| compound | space group | functional | predicted band gap E_g [eV] |
|---|---|---|---|
| CuCdSiO4 | Imma, no. 74 | ML-DFT-HSE06 | 3.56 |
| Rh3O2(OH)4F | P21/m, no. 11 | ML-HSE06+D3 | 2.88 |